- rhombohedral CaPd₆Ga₁₂ intermetallic in R3̄m, #166: ML-r2SCAN resistivity–mean free path product along the best axis 30 ×10⁻¹⁶ Ω m²
- orthorhombic Ti₂RhPdAl₄ intermetallic in Amm2, #38: ML-r2SCAN resistivity–mean free path product along the best axis 17 ×10⁻¹⁶ Ω m²